orthorhombic Tl₂Ba₂CuO₆ (space group Cmce), neutral vacancy on the O sublattice (V_{O}), O-rich growth conditions by ML-r2SCAN -> defect formation energy 1.41 eV
CdZrN2 (space group Pna21) by ML-r2SCAN -> hole mass 1.92 m_e
trigonal Ca₃SrSi₂O₈ (space group P3̄m1) by ML-r2SCAN -> hole mass 3.6 m_e
amorphous Si61Al22Ba11P6 oxynitride with 33% N by ML-r2SCAN with HSE06's shift (remark: a learned potential made the glass; this method failed a lab check) -> estimated Tauc gap 5.31 eV